Estimates for ideal, clean interfaces

Calculations on CaMg2N2 (0001)/Sr3SiO5 (101) with surrogate r²SCAN+rVV10 yield a work of separation W_sep of 1.31 J/m^2.